## Ca$_2$Au$_7$Al$_{12}$ [I2$_1$2$_1$2$_1$, no. 24]
ML-DFT (r2SCAN) results
plasma frequency: 4.04 eV

## Ca$_2$AlGa$_3$Pd$_2$Rh$_2$ [R3m, no. 160]
ML-DFT (PBEsol) results
estimated bandgap energy: 0.00 eV

## LiBe$_3$ZnBN$_4$ [Cc, no. 9]
ML-hybrid DFT (HSE06) results
estimated bandgap energy: 4.49 eV

## C$_7$H$_{10}$Al$_3$FNO$_{12}$V$_3$ [P$\bar{1}$, no. 2], $\mathrm{Vac_{O}}$
ML-DD-RSH-CAM results
remark: further charges may be stable
(0/+) defect level above the top of the valence band: 4.25 eV

## Ga3Zr on amorphous SiO2
ML-DFT (r2SCAN) results
remark: a learned potential made the glass
rigid work of separation: 0.25 J/m²

## NaLi3Zn4F12 [Im-3]
ML-hybrid DFT (HSE06) results
high-frequency dielectric constant: 2.18

## LuNbO$_4$(110) contacted by MoB(001)
ML-r2SCAN+rVV10 with HSE06 band edges results
remark: this method failed a lab check
n-type Schottky barrier: 1.83 eV

## Rb3LiOsO4 [C2/c]
ML-hybrid DFT (HSE06) results
estimated bandgap energy: 2.30 eV

## Nb$_2$O$_5$(111) (B-type pentoxide type) with a Li(110) overlayer
ML-r2SCAN+rVV10 with HSE06 band edges results
n-type Schottky barrier: 0.24 eV

## YNb$_4$C$_5$ [C2/m, no. 12], neutral $\mathrm{V_{C}}$, C-rich conditions
ML-DFT (r2SCAN) results
energy of formation: 0.11 eV

## (100) LaNiGa$_3$ surface [I4mm, no. 107]
ML-RPBE results
energy of adsorption of CH$_3$ (GGA-RPBE): 0.77 eV

## Ti with Se in solid solution (400 K)
ML-DFT (r2SCAN) results
Gibbs energy of GB segregation: -0.61 eV

## amorphous Ta87Ti8Zr5 oxide
ML-r2SCAN+rVV10 results
remark: a learned potential made the glass
per-atom formation energy: -3.08 eV per atom

## RbNiAs [P4/nmm, no. 129], Rb_As + As_Rb antisite pair, charge: 0
ML-DFT (r2SCAN) results
ΔE for site exchange of a nearby atom pair: 3.87 eV

## K$_2$Au$_2$Se$_3$ [C2/c, no. 15]
ML-r2SCAN and r2SCAN+rVV10 results
total (electronic + ionic) dielectric constant: 9.4

## Ca$_7$Mg$_3$Zn$_{14}$Se$_{24}$ [C2, no. 5], Mg diffusion via vacancies, ion charge: 2, path: the easiest
ML-r2SCAN+rVV10 on a learned potential's paths results
migration barrier: 1.00 eV